Surrogate-model predictions

ML-estimated HSE06 predicts that Ag on Cd's site next to Hf on Cd's site in zinc-blende CdTe has a binding energy when E_F lies at mid-gap of 0.57 eV.
ML-HSE06 predicts that B on Ga's site next to O on Sb's site in zinc-blende GaSb has a binding energy (positive if they attract) (Fermi level at mid-gap) of 0.13 eV.
ML-HSE06 predicts that P on N's site next to interstitial Ni in bulk hexagonal BN has a pair binding energy (P_N(0) + Ni_i(+1) → P_N–Ni_i(+1)) of 0.99 eV.
ML-predicted HSE06 predicts that the Re_Ga-V_As complex in zinc-blende GaAs (remark: shallow levels aren't counted) has a transition level above valence band (-1/-2) of 1.28 eV.